Machine-learning estimates, not calculations

At the estimated r²SCAN+rVV10 level, an YSi (111)/AgGaSe$_{2}$ (110) stack (remark: this method failed a lab check: work of separation) shows a work of separation of 1.38 J/m².
At the estimated r²SCAN+rVV10 level, C2/m Ni3Sn4(20-1) on Pmmn Cu3Al(100) shows a work of separation of 2.28 J/m².
According to estimated r²SCAN+rVV10, Fm-3m Al(100) on P42/mnm RuO2(110) has a work of separation of 3.5 J/m².
At the estimated r²SCAN+rVV10 level, Fm-3m Pd(100) on P-3m1 NiTe2(0001) shows a work of separation of 2.42 J/m².
At the estimated r²SCAN+rVV10 level, a Ho (0001)/RhSi (110) stack shows a work of separation of 3.59 J/m².
According to estimated r²SCAN+rVV10, a Pd$_{3}$Te$_{2}$ (010)/TiCoSb (110) stack (remark: this method failed a lab check: work of separation) has a work of separation of 2.12 J/m².
According to estimated r²SCAN+rVV10, an Ag$_{2}$BaGeS$_{4}$ (100)/NaLuS$_{2}$ (0001) stack has a work of separation of 0.33 J/m².
At the estimated r²SCAN+rVV10 level, Pnma ZrGe(010) on I4/m Ti5Se4(110) shows a work of separation of 1.51 J/m².
According to estimated r²SCAN+rVV10, an Os (0001)/LaMg$_{3}$ (111) stack has a work of separation of 3.32 J/m².
According to estimated r²SCAN+rVV10, Ca (111) on a Ta-terminated 211 MAX-type Ta$_{2}$AlC (0001) substrate (remark: this method has passed no lab check, and failed one on pairs that react) has a work of separation of 2.3 J/m².
According to estimated r²SCAN+rVV10, a Nb$_{3}$S$_{4}$ (10$\bar{1}$0)/BeS (100) stack (remark: this method failed a lab check: work of separation) has a work of separation of 1.33 J/m².
At the estimated r²SCAN+rVV10 level, a TmAu (110)/BaPdS$_{2}$ (110) stack (remark: this method failed a lab check: work of separation) shows a work of separation of 1.73 J/m².
At the estimated r²SCAN+rVV10 level, P21/c MoO2(10-1) on Pnnm FeP2(001) (remark: this method failed a lab check: work of separation) shows a work of separation of 2.32 J/m².
At the estimated r²SCAN+rVV10 level, Al (111) on a fluorite-type CeO$_{2}$ (111) substrate (remark: this method failed a lab check: a work of adhesion's change between two substrates) shows a work of separation of 1.8 J/m².
At the estimated r²SCAN+rVV10 level, a Nb$_{3}$Au (110)/AlInAs$_{2}$ (100) [zincblende (110)] stack (remark: this method failed a lab check: work of separation) shows a work of separation of 2.78 J/m².
According to estimated r²SCAN+rVV10, Cd(0001) on PtCoO2(01−12) (delafossite structure) (remark: this method has passed no lab check, and failed one on pairs that react) has a work of separation of 1.44 J/m².
According to estimated r²SCAN+rVV10, I4/mmm In(101) on R-3m Ba3Nb2O8(0001) (remark: this method failed a lab check: work of separation) has a work of separation of 0.5 J/m².
According to estimated r²SCAN+rVV10, a ThNi$_{2}$ (10$\bar{1}$0)/InSb (110) stack (remark: this method failed a lab check: work of separation) has a work of separation of 2.67 J/m².
According to estimated r²SCAN+rVV10, an AuZn (100)/RuO$_{2}$ (101) stack has a work of separation of 2.18 J/m².
According to estimated r²SCAN+rVV10, a Te (10$\bar{1}$0)/RbLuO$_{2}$ (0001) stack has a work of separation of 0.44 J/m².
According to estimated r²SCAN+rVV10, a NaYS$_{2}$ (0001)/CaMg$_{2}$Bi$_{2}$ (0001) stack has a work of separation of 0.52 J/m².
At the estimated r²SCAN+rVV10 level, Pt(001) on WC-ended W2C(110) (ζ-Fe2N structure) (remark: this method has passed no lab check, and failed one on pairs that react) shows a work of separation of 4.78 J/m².
At the estimated r²SCAN+rVV10 level, P63/mmc NiSb(10-10) on P63/mmc Tm(0001) shows a work of separation of 2.9 J/m².
At the estimated r²SCAN+rVV10 level, a ZrB$_{12}$ (100)/Cr$_{3}$C (011) stack shows a work of separation of 5.11 J/m².